These calculated values have been blurred a little, so none is exact.

Applied to interstitial gold diffusion in AlAs (q=+1), approximate r²SCAN gives the migration barrier for 3D diffusion as 0.08 eV.
Our approximate r²SCAN estimate of the highest TS energy among impurity hops for V_Ta-mediated Pd_Ta diffusion in bcc Ta (Im-3m) is about 1.6 eV.
The predicted E(impurity in Ge) − E(impurity in Si) for Br in an interfacial interstitial site of the Ge-on-Si(110) heterostructure (incorporated dose: 1.59x10^14 at/cm2) (remark: another sort of site lies lower), using approximate r²SCAN, is about -0.2 eV.
Within the approximate r²SCAN approximation, the Gibbs energy of GB segregation for Pd-doped Pt at 650 K takes the value 0.07 eV.
For reference, the approximate r²SCAN dopant–vacancy binding energy (positive for a bound pair) for V_Ru-mediated Mn_Ru diffusion in Ru is about 0.02 eV.
Question: For Fe(110) on a MoO2(−101) substrate, what is the separation work in approximate r²SCAN+rVV10? Answer: 2.5 J/m².
